Surrogate-model predictions

orthorhombic NbB(010)/tetragonal TaO<sub>2</sub>(110) interface
functional: ML-estimated r²SCAN+rVV10
ideal work of separation (W<sub>sep</sub>): 2.8 J m-2

tetragonal RuO<sub>2</sub>(100)/tetragonal PrOBr(001) interface
functional: ML-estimated r²SCAN+rVV10
remark: this method failed a lab check: work of separation
ideal work of separation (W<sub>sep</sub>): 0.32 J m-2

Fm-3m CaS(100) on Pbam PbZrO3(001)
functional: ML-estimated r²SCAN+rVV10
ideal work of separation (W<sub>sep</sub>): 1.65 J m-2

hexagonal ThIr<sub>5</sub>(11-21)/cubic YbHg(111) interface
functional: ML-estimated r²SCAN+rVV10
ideal work of separation (W<sub>sep</sub>): 2.95 J m-2

Ti(0001)–Re-terminated ReB<sub>2</sub>(0001) interface
functional: ML-estimated r²SCAN+rVV10
remark: this method has passed no lab check, and failed one on pairs that react
separation work: 5.62 J m-2

orthorhombic MoP<sub>2</sub>(111)/cubic GaAs(110) interface
functional: ML-estimated r²SCAN+rVV10
remark: this method failed a lab check: work of separation
ideal work of separation (W<sub>sep</sub>): 1.09 J m-2

CuAu(101)–polar orthorhombic hafnia-type ZrO<sub>2</sub>(110) interface
functional: ML-estimated r²SCAN+rVV10
remark: this method failed a lab check: a work of adhesion's change between two substrates
separation work: 1.21 J m-2

Fddd TiGe2(010) on P63/mmc Na3As(10-10)
functional: ML-estimated r²SCAN+rVV10
remark: this method failed a lab check: work of separation
ideal work of separation (W<sub>sep</sub>): 0.88 J m-2

I4/mcm Ni2B(101) on P4/nmm Ta2Se(001)
functional: ML-estimated r²SCAN+rVV10
ideal work of separation (W<sub>sep</sub>): 1.3 J m-2

Au(111) on Si-ended Ti3SiC2(0001) (312 MAX structure)
functional: ML-estimated r²SCAN+rVV10
remark: this method has passed no lab check, and failed one on pairs that react
separation work: 2.84 J m-2

monoclinic Cu<sub>2</sub>GeS<sub>3</sub>(010)/monoclinic Ga<sub>2</sub>Se<sub>3</sub>(010) interface
functional: ML-estimated r²SCAN+rVV10
ideal work of separation (W<sub>sep</sub>): 1.11 J m-2

Au(001)–NiSi<sub>2</sub>(110) interface
functional: ML-estimated r²SCAN+rVV10
remark: this method has passed no lab check, and failed one on pairs that react
separation work: 2.46 J m-2

trigonal CaMg<sub>2</sub>Sb<sub>2</sub>(0001)/orthorhombic InS(010) interface
functional: ML-estimated r²SCAN+rVV10
ideal work of separation (W<sub>sep</sub>): 0.9 J m-2

Zn(0001)–C-terminated W<sub>2</sub>C(110) interface
functional: ML-estimated r²SCAN+rVV10
remark: this method has passed no lab check, and failed one on pairs that react
separation work: 1.96 J m-2

P6/mmm TiB2(10-12) on F-43m TiPtSn(110)
functional: ML-estimated r²SCAN+rVV10
remark: this method failed a lab check: work of separation
ideal work of separation (W<sub>sep</sub>): 3.53 J m-2

orthorhombic CaCl<sub>2</sub>(110)/monoclinic VS<sub>4</sub>(11-1) interface
functional: ML-estimated r²SCAN+rVV10
ideal work of separation (W<sub>sep</sub>): 0.3 J m-2

tetragonal CuAlSe<sub>2</sub>(110)/orthorhombic Sr<sub>2</sub>Nb<sub>2</sub>O<sub>7</sub>(010) interface
functional: ML-estimated r²SCAN+rVV10
ideal work of separation (W<sub>sep</sub>): 0.97 J m-2

P4/mmm TiAlN2(001) [rock salt (100)] on F-43m InSb(100)
functional: ML-estimated r²SCAN+rVV10
remark: this method failed a lab check: work of separation
ideal work of separation (W<sub>sep</sub>): 1.17 J m-2

Na(110) on ThO2(110) (fluorite structure)
functional: ML-estimated r²SCAN+rVV10
remark: this method failed a lab check: a work of adhesion's change between two substrates
separation work: 0.53 J m-2

hexagonal TaSi<sub>2</sub>(0001)/rhombohedral Ca<sub>2</sub>PI(0001) interface
functional: ML-estimated r²SCAN+rVV10
remark: this method failed a lab check: work of separation
ideal work of separation (W<sub>sep</sub>): 0.45 J m-2

Im-3m Li(111) on Fm-3m Ir(111)
functional: ML-estimated r²SCAN+rVV10
ideal work of separation (W<sub>sep</sub>): 3.26 J m-2

W(100) (Im-3m)/cubic RbI(110) interface
functional: ML-estimated r²SCAN+rVV10
remark: this method failed a lab check: work of separation
ideal work of separation (W<sub>sep</sub>): 0.65 J m-2

trigonal Ti<sub>3</sub>O(0001)/rhombohedral B<sub>6</sub>O(10-11) interface
functional: ML-estimated r²SCAN+rVV10
remark: this method failed a lab check: work of separation
ideal work of separation (W<sub>sep</sub>): 5.49 J m-2

hexagonal SrAg<sub>5</sub>(0001)/hexagonal TaS<sub>2</sub>(0001) interface
functional: ML-estimated r²SCAN+rVV10
ideal work of separation (W<sub>sep</sub>): 1.83 J m-2

Cmcm BaPd(010) on Pm-3m LaPd3(110)
functional: ML-estimated r²SCAN+rVV10
ideal work of separation (W<sub>sep</sub>): 1.85 J m-2

I41md NbAs(103) on I41/amd Sn(101)
functional: ML-estimated r²SCAN+rVV10
ideal work of separation (W<sub>sep</sub>): 1.19 J m-2

hexagonal LaZn<sub>5</sub>(11-21)/orthorhombic RuAl<sub>2</sub>(111) interface
functional: ML-estimated r²SCAN+rVV10
remark: this method failed a lab check: work of separation
ideal work of separation (W<sub>sep</sub>): 2.46 J m-2

orthorhombic Rb<sub>2</sub>Se<sub>3</sub>(010)/cubic BaO(100) interface
functional: ML-estimated r²SCAN+rVV10
ideal work of separation (W<sub>sep</sub>): 0.36 J m-2

cubic PrPt<sub>2</sub>(110)/rhombohedral LaAlO<sub>3</sub>(11-20) interface
functional: ML-estimated r²SCAN+rVV10
remark: this method failed a lab check: work of separation
ideal work of separation (W<sub>sep</sub>): 2.05 J m-2

I4/mmm ZrH2(101) on F-43m BeSe(100)
functional: ML-estimated r²SCAN+rVV10
remark: this method failed a lab check: work of separation
ideal work of separation (W<sub>sep</sub>): 1.03 J m-2

cubic Na<sub>2</sub>S(111)/cubic ZnSe(111)A interface
functional: ML-estimated r²SCAN+rVV10
ideal work of separation (W<sub>sep</sub>): 0.58 J m-2

Fd-3m LiZn(100) on P63/mmc V2AlC(10-10)
functional: ML-estimated r²SCAN+rVV10
ideal work of separation (W<sub>sep</sub>): 1.9 J m-2